ML-r2SCAN+rVV10 with HSE06 band edges predicts that a vanadium-site vacancy (v_V) in Li2V2Sb2Se4S3 (space group C2/c) (remark: further charges may be stable) has an acceptor ionization energy (0/−1) of 0.4 eV.

ML-DD-RSH-CAM gives a N-site vacancy (V_N) in Sr2MgC6O6N6 (space group R-3) (remark: further charges may be stable) an acceptor ionization energy (0/−1) of 5.2 eV.

ML-r2SCAN with HSE06 band edges gives a Zr atom occupying a Ga lattice site (Zr_Ga) in GaAl3As4 (gallium aluminum arsenide) (space group P-43m) (remark: further charges may be stable) an acceptor ionization energy (0/−1) of 1.9 eV.

ML-HSE predicts that a Li atom occupying a Mg lattice site (Li_Mg) in Mg3Al14O24 (magnesium aluminum oxide) (space group Cm) (remark: further charges may be stable) has an acceptor ionization energy (0/−1) of 0.9 eV.